# Properties predicted by machine learning for materials that may not exist (not simulated directly)

[ML-r2SCAN meta-GGA] Ta(Te) alloy at 450 K: free energy of segregation to grain boundaries = -0.97 eV
[ML-r²SCAN+rVV10] Y2Si2O7 (111) (thortveitite type)/K (110) interface (remark: this method failed a lab check): work of separation = 0.43 J/m²
[ML-r2SCAN meta-GGA] Mg in an hcp Co matrix (T = 450 K): free energy of segregation to grain boundaries = -0.48 eV
[ML-r2SCAN meta-GGA] rhombohedral FLiO4SiSr2 in No. 166 (remark: without LO-TO splitting): highest zone-center phonon = 972 cm-1
[an ML model of a learned potential] amorphous Sb22Ga13S37Se28: density = 4.34 g/cm³
[ML-r²SCAN+rVV10] melt-quenched amorphous Te-As (36 at.% As, balance Te) (remark: a learned potential made the glass): Young's modulus = 19.2 GPa
[ML-r2SCAN meta-GGA] melt-quenched amorphous Ge-Se-Sb-S (29 at.% Se, 22 at.% Sb and 18 at.% S, balance Ge) (remark: a learned potential made the glass): static dielectric constant = 21.1
[ML-r2SCAN meta-GGA] MgPd on an In2AsP (110) substrate: interface energy = 0.51 J/m²
[ML-r²SCAN with HSE06's shift] amorphous Ge46Ga27Se27 (remark: a learned potential made the glass; this method failed a lab check): estimated Tauc gap = 0.79 eV
[ML-r²SCAN+rVV10 with HSE06 band edges] hexagonal CdS (10-10) on a FeS2 (100) substrate: valence offset (film less substrate) = -0.22 eV
[ML-r2SCAN meta-GGA] a-SiO2/a-HfO2 (oxide layer: 75% Zr + 25% Te) (remark: a learned potential made the glass; this method failed a lab check; the HfO2 is largely crystalline): threshold shift = -0.308 V
[ML-r2SCAN meta-GGA] orthorhombic Bi3Pd5 in No. 63: estimated band gap = 0.00 eV
[ML-r2SCAN meta-GGA] a-SiO2/a-HfO2 (oxide layer: 50% V + 50% Yb) (remark: a learned potential made the glass; this method failed a lab check; the HfO2 is largely crystalline): threshold shift = -0.117 V
[ML-HSE06 hybrid DFT] cubic Be3CdTe4 in No. 215, Cd vacancy defect (remark: further charges may be stable): transition level above valence band (0/-1) = 0.43 eV
[ML-r2SCAN meta-GGA] triclinic Al13Co2Pd6Sr5 in No. 2: formation energy = -0.57 eV/atom
[ML-r²SCAN+rVV10] triclinic ClH11O3SSe15 in No. 2: electron effective mass = 1.84 m_e
[ML-r²SCAN+U] NaP2Re3O12 in P-1 (remark: without LO-TO splitting): highest zone-center phonon = 1123 cm-1
[ML-r2SCAN meta-GGA] Mg6Mn3FeO14 in P2: estimated band gap = 0.89 eV
[ML-r²SCAN+rVV10] melt-quenched amorphous silicon aluminum zirconium oxide (Si0.62Al0.34Zr0.04O1.83) (remark: a learned potential made the glass): formation energy = -3.04 eV/atom
[ML-r2SCAN meta-GGA] tetragonal ordered CdTe0.5S0.5 in No. 122, (110)-oriented surface: surface energy = 0.33 J/m2
[ML-r²SCAN with hybrid band edges] GaN/a-Y0.6Mg0.4O1.3 interface (remark: a learned potential made the glass; this method failed a lab check): electron barrier = 1.26 eV
[ML-HSE06 hybrid DFT] monoclinic BaCa5Te6 in No. 12, Te self-interstitial (remark: further charges may be stable): transition level above valence band (+1/0) = 0.20 eV
[ML-r2SCAN meta-GGA] cubic BiCdIr2SbSr in No. 216: bulk modulus = 96 GPa
[ML-r2SCAN meta-GGA] tetragonal Al2SiZr in No. 119: shear modulus = 94 GPa